Estimates, from a fitted model

Columns: ML-estimated band gap [eV]; ML-estimated Youngs modulus [GPa]; ML-estimated enthalpy of formation ΔH_f [eV/atom]; ML-estimated highest phonon frequency [wavenumbers]
NaInGe₃Se₈ 2.22, 33, -0.53, 320
Ba₃Li₃Al₂Sn₃As₇ 0.83, 71, -0.79, 390
CaIr₂O₄ 1.64, 180, -1.5, 640
Ga₀.₀₄Al₀.₉₆Br₃ 5.15, 10, -1.4, 450
Cs2SnI5.6Br0.4 [Fm-3m] 1.26, 13, -1.1, 170
YZnSbO 1.13, 70, -1.8, 420
Y₀.₀₃La₂.₉₇InGe₀.₅S₇ 2.55, 72, -1.9, 400
Y₄S₃O₄ 2.79, 120, -3.2, 570
Sr₃O₄ 3.81, 110, -2.7, 560
Cu₂CdGeS₃.₃₅Se₀.₆₅ 1.88, 72, -0.49, 390
InP0.1Sb0.9 0.20, 57, -0.16, 270
Cu0.4275Cs0.0225Ag0.5InTe2 [I-42d] 0.91, 43, -0.32, 180
Cu1.92O0.96N0.036P0.084 [Pn-3m] 2.49, 31, -0.62, 710
Ti₀.₉₅V₀.₀₅O₂ 3.11, 240, -3.2, 830
Tl₀.₉₄In₀.₀₆ReO₄ 3.28, 23, -1.5, 970
Cs₂PtPb₂AuI₁₃ 1.24, 16, -0.62, 190